Surrogate-model predictions for possibly hypothetical materials (not first-principles results)

Sc2Co7 [Fmmm]
functional: ML-r²SCAN
states at Fermi level: 0.9 per eV per atom

Y2Te2S [Fddd]
functional: ML-r²SCAN
density: 4.9 g/cm³

CaScPd4In2 [P-6m2]
functional: ML-r²SCAN
mean sound speed: 2.2 km/s

amorphous Hf65Sb19Ta16 oxide
functional: ML-r2SCAN with HSE06's shift
remark: a learned potential made the glass; this method failed a lab check
refractive index at 633 nm: 2.09